These calculated values have been blurred a little, so none is exact.

With exchange and correlation described by approximate r2SCAN meta-GGA, the lowest energy found relative to the nearest pair (charge +1, 3.61 Å apart) for the Ge(Si)-P(C) complex in 4H-SiC is -0.19 eV.
Checked the approximate r2SCAN meta-GGA lowest energy found relative to the nearest pair (charge -1, 3.11 Å apart) for C on N's site next to Ge on Si's site in β-Si3N4 (P63/m) and got 0.0 eV.
Method: approximate r2SCAN meta-GGA; property: lowest energy found relative to the nearest pair (charge -3, 4.37 Å apart); structure: C on N's site next to Li on Al's site in wurtzite AlN (P63mc) (remark: C_N–Li_Al can rearrange into a lower defect); value: -1.01 eV.
Note that the approximate r2SCAN meta-GGA lowest energy found relative to the nearest pair (charge 0, 4.91 Å apart) for the F(O)-La(Zr) complex in zircon (ZrSiO4) is 0.3 eV.
Result for the Cl(O)-Ti(Ga) complex in β-Ga2O3, approximate r2SCAN meta-GGA level, lowest energy found relative to the nearest pair (charge +2, 3.53 Å apart): -0.40 eV.
